* monoclinic Co2O4Zn in No. 13: ML-hybrid DFT (HSE06) predicted minimum direct band gap 3.61 eV
* monoclinic Ho3S6Y in No. 11: ML-DFT (r2SCAN) (remark: 4f levels left out) predicted minimum direct band gap 1.35 eV
* Ba3MgCe2S9 in P-3m1: ML-hybrid DFT (HSE06) predicted minimum direct band gap 0.98 eV
* tetragonal Cu3Ge4O12Sr in No. 123: ML-hybrid DFT (HSE06) predicted minimum direct band gap 3.83 eV